BaCa3Ru4O12 (space group Pm, no. 6) / ML-r2SCAN / degree of spin polarization of the current: -98 %
Sc2Ni3VP4 (space group P-4m2, no. 115) / ML-r2SCAN / absorptance averaged over the solar spectrum in the opaque limit: 47 %
Ho3Mg3PtCu2 (space group P-62m, no. 189) / ML-r2SCAN / modulus of hydrostatic compression: 72 GPa
Zr4In3Te (space group I4/mmm, no. 139) / ML-r2SCAN / max. plasma freq.: 4.0 eV
SrPd2NiSn (space group P4/nmm, no. 129) / ML-r2SCAN / lowest unscreened intraband plasma energy over electric-field directions: 3.0 eV
Ce8Ta7NbC12 (space group P-4m2) / ML-r2SCAN / max. plasma freq.: 2.2 eV
CdPtF6 (space group C2/m) / ML-r2SCAN + SOC / conduction-band spin-splitting constant α: 0.000 eV Å
tetragonal SnO2(110)/cubic Ge(100) / ML-r2SCAN+rVV10 with HSE06 band edges / conduction band offset Ec(SnO2) − Ec(Ge): -1.0 eV